Surrogate-model predictions

According to ML-HSE06, a complex of Fe on the Zr site and N on the O site in monoclinic ZrO2 (remark: shallow levels aren't counted) has a transition level for +1/-2 relative to the VBM of 2.31 eV.

According to ML-predicted HSE06, the Al_B-Mg_B pair in cubic BAs (remark: shallow levels aren't counted) has a E(0/-1) − E_VBM of 0.17 eV.

According to surrogate HSE06, Mg on Ga's site next to interstitial Co in wurtzite GaN (remark: shallow levels aren't counted) has a transition level for +2/+1 relative to the VBM of 0.43 eV.

According to estimated HSE06, a complex of a single Li atom replacing Zr and one Sr atom in place of a host Hf atom at nearest-neighbour separation in HfZrO4 in Pc (an ordered alloy) (remark: shallow levels aren't counted) has a (-1/-3) level measured from the valence band maximum of 1.68 eV.

At the surrogate HSE06 level, one Ge atom in place of a host C atom as a nearest neighbour of the C_Si substitutional defect in 4H-SiC (remark: shallow levels aren't counted) shows an energy of the +1/0 transition above the valence band top of 0.64 eV.

At the estimated HSE06 level, a complex of N occupying one O site and the Hf-on-Ti substitution at nearest-neighbour separation in anatase (TiO2) (remark: shallow levels aren't counted) shows a location of ε(+5/-1) above the valence band edge of 2.13 eV.

At the estimated HSE06 level, a complex of a cobalt atom at an interstitial site and a Cr_i interstitial in β-Ga2O3 in C2/m (remark: shallow levels aren't counted) shows a (+4/+3) level measured from the valence band maximum of 1.94 eV.

According to ML-estimated HSE06, substitutional Fe on the Mg site next to the Re-on-Mg substitution in rock-salt MgO (remark: shallow levels aren't counted) has a ε(-1/-2) above the valence band maximum of 6.25 eV.

According to estimated HSE06, the nearest-neighbour pair of interstitial Ni and the Se-on-O substitution in cubic Y2O3 in Ia-3 (remark: shallow levels aren't counted) has a transition level above valence band (+3/+2) of 0.81 eV.

At the ML-predicted HSE06 level, C on O's site next to interstitial Cu in alpha-Al2O3 in R-3c (remark: shallow levels aren't counted) shows a 0/-1 charge-state transition energy above the VBM of 4.66 eV.

At the ML-estimated HSE06 level, the 1NN complex of substitutional Cd on the Zn site with an extra Fe atom between lattice sites in wurtzite ZnO in P63mc (remark: shallow levels aren't counted) shows a +3/+2 charge-state transition energy above the VBM of 0.27 eV.

According to estimated HSE06, Zn substituting for Sr beside substitutional La on the Sr sublattice in tetragonal SrTiO3 in I4/mcm (remark: shallow levels aren't counted) has a E(+2/+1) − E_VBM of 0.36 eV.

At the ML-HSE06 level, the 1NN complex of one Mo atom in place of a host W atom with the Re_W substitutional defect in bulk 2H-WS2 (remark: shallow levels aren't counted) shows a transition level above valence band (0/-1) of 1.51 eV.

According to ML-predicted HSE06, a C_i interstitial paired with a Mn interstitial in Si-I (remark: shallow levels aren't counted) has a position of the 0/-1 level above the VBM of 1.04 eV.

At the surrogate HSE06 level, an interstitial Ni atom next to Ca occupying one In site in bixbyite In2O3 (remark: shallow levels aren't counted) shows a transition level above valence band (+1/0) of 2.56 eV.

According to surrogate HSE06, a nearest-neighbor pair of Y in place of one In atom and a B_In substitution in crystalline InGaZnO4, with Ga and Zn ordered in rows (remark: shallow levels aren't counted) has a +1/0 level, VBM-referenced of 0.47 eV.

According to surrogate HSE06, the nearest-neighbour pair of a single Cu interstitial and Ni at an interstitial site in monoclinic HfO2 (remark: shallow levels aren't counted) has a transition level above valence band (+5/+4) of 0.64 eV.

According to ML-estimated HSE06, the Cd_Si-V_N complex in sinoite (Si2N2O) (remark: shallow levels aren't counted) has a ε(+1/0) referenced to the valence band edge of 1.12 eV.

At the ML-predicted HSE06 level, a single Si vacancy adjacent to substitutional N on the O site in α-quartz SiO2 in P3221 (remark: shallow levels aren't counted) shows a thermodynamic charge transition level (0/-1) from the valence band of 3.77 eV.

According to surrogate HSE06, the first-neighbour pair formed by the Sb_Sc substitutional defect and Mo substituting for Sc in cubic Sc2O3 (remark: shallow levels aren't counted) has a transition level above valence band (0/-1) of 4.86 eV.

According to ML-HSE06, the first-neighbour pair formed by one N atom in an interstitial position and Be at an interstitial site in hexagonal GeO2 (remark: shallow levels aren't counted) has a transition level above valence band (+2/+1) of 0.98 eV.

According to ML-HSE06, substitutional Mg on the Sn site and the In-on-Sn substitution side by side in rutile SnO2 (remark: shallow levels aren't counted) has a thermodynamic +1/0 level above the valence band of 0.32 eV.

At the surrogate HSE06 level, Si occupying one Al site next to P occupying one Al site in wurtzite AlN (remark: shallow levels aren't counted) shows an energy of the +3/+1 transition above the valence band top of 3.18 eV.

According to ML-HSE06, a complex of yttrium substituting for hafnium and a V_Hf vacancy in zircon-type HfSiO4 (remark: shallow levels aren't counted) has a transition level above valence band (0/-1) of 1.22 eV.

According to ML-estimated HSE06, a single Lu atom replacing Si adjacent to C on the N sublattice in β-Si3N4 (remark: shallow levels aren't counted) has a transition level for -1/-2 relative to the VBM of 3.11 eV.

At the ML-DFT-HSE06 level, a C substitutional on B complexed with an interstitial vanadium atom in cubic boron nitride (remark: shallow levels aren't counted) shows a (+/0) thermodynamic transition level above the valence band edge of 3.71 eV.